ML-r2SCAN+rVV10 predicts that CsRb3Zn2SnGeTe8 (Cc) (temperature: 300) has a mean lattice thermal conductivity with one isotope of each element at 300 K by the Boltzmann equation in r2SCAN of 0.246 W/(m K).
ML-r2SCAN+rVV10 predicts that SrIn₂O₂S₂ (Cccm, #66) (T/K = 300) has an isotopically pure lattice thermal conductivity of 4.1 W/(m K).
ML-r2SCAN meta-GGA gives BaTeS₂O₈ (C2/m, #12) (T/K = 300) an isotopically pure lattice thermal conductivity of 0.96 W/(m K).
ML-r2SCAN meta-GGA gives Cu₂HgGeTe₂S₂ (R3, #146) (T/K = 300) an isotopically pure lattice thermal conductivity of 1.32 W/(m K).
ML-r2SCAN meta-GGA gives Sr₂CaBi₂Ti₃O₁₂ (P1, #1) a mean lattice thermal conductivity with one isotope of each element at 300 K by the Boltzmann equation in r2SCAN of 1.73 W/(m K).
ML-r2SCAN+rVV10 gives Ba₄SnP₄ (P4̄3n, #218) (T/K = 300) an isotopically pure lattice thermal conductivity of 1.83 W/(m K).
ML-r2SCAN meta-GGA gives Sc8SiSn3O20 (Cm) (at 300 K) an isotopically pure lattice thermal conductivity of 6.7 W/(m K).
ML-r2SCAN+rVV10 gives Pb₃S₄ (C2/m, #12) (T/K = 300) an isotopically pure lattice thermal conductivity of 0.91 W/(m K).
ML-r2SCAN+rVV10 gives Zr₂As₂Se₆ (P1, #1) a mean lattice thermal conductivity with one isotope of each element at 300 K by the Boltzmann equation in r2SCAN of 2.18 W/(m K).
ML-r2SCAN meta-GGA predicts that CaMgGeO4 (Pnma) (at 300 K) has an isotopically pure lattice thermal conductivity of 7.0 W/(m K).
ML-r2SCAN meta-GGA predicts that Tm₂GaSiSe₄ (P3̄m1, #164) (T/K = 300) has an isotopically pure lattice thermal conductivity of 5.3 W/(m K).
ML-r2SCAN meta-GGA gives RbCaVO₄ (P2₁/c, #14) (temperature: 300) a mean lattice thermal conductivity with one isotope of each element at 300 K by the Boltzmann equation in r2SCAN of 0.87 W/(m K).
ML-r2SCAN+rVV10 gives YAl₉In₂As₁₂ (P2₁/c, #14) (T/K = 300) an isotopically pure lattice thermal conductivity of 7.6 W/(m K).
ML-r2SCAN meta-GGA predicts that Ba₃La₂Ho₂Nb₂O₁₄ (C2/c, #15) (T/K = 300) has an isotopically pure lattice thermal conductivity of 1.67 W/(m K).
ML-r2SCAN meta-GGA predicts that Ba₄ZrN₄ (P1̄, #2) has a mean lattice thermal conductivity with one isotope of each element at 300 K by the Boltzmann equation in r2SCAN of 0.99 W/(m K).
ML-r2SCAN+U gives Nb₂AlPO₉ (P6̄m2, #187) (T/K = 300) an isotopically pure lattice thermal conductivity of 5.6 W/(m K).
ML-r2SCAN+U predicts that Na₂MnPb₃Cl₁₂ (P1̄, #2) (T/K = 300) has an isotopically pure lattice thermal conductivity of 0.50 W/(m K).
ML-r2SCAN+rVV10 predicts that MgTaNbO₆ (P4̄2₁m, #113) has a mean lattice thermal conductivity with one isotope of each element at 300 K by the Boltzmann equation in r2SCAN of 4.6 W/(m K).
ML-r2SCAN+rVV10 predicts that MgAl₂GeN₄ (P2₁, #4) has a mean lattice thermal conductivity with one isotope of each element at 300 K by the Boltzmann equation in r2SCAN of 90 W/(m K).
ML-r2SCAN meta-GGA gives Ba₈PbSn₇O₁₆ (P1, #1) a mean lattice thermal conductivity with one isotope of each element at 300 K by the Boltzmann equation in r2SCAN of 1.03 W/(m K).
ML-r2SCAN+rVV10 gives Sb₂Se₂S (C2/m, #12) (T/K = 300) an isotopically pure lattice thermal conductivity of 1.31 W/(m K).
ML-r2SCAN meta-GGA gives ordered AuGa₀.₅Al₀.₅O₃ (R3̄, #148) (temperature: 300) a mean lattice thermal conductivity with one isotope of each element at 300 K by the Boltzmann equation in r2SCAN of 17.1 W/(m K).
ML-r2SCAN+U predicts that TaCaS₄ (C2/m, #12) (T/K = 300) has an isotopically pure lattice thermal conductivity of 4.4 W/(m K).
ML-r2SCAN meta-GGA gives BaNi₃Al₂Si₂O₁₀F₂ (C2, #5) (temperature: 300) a mean lattice thermal conductivity with one isotope of each element at 300 K by the Boltzmann equation in r2SCAN of 4.3 W/(m K).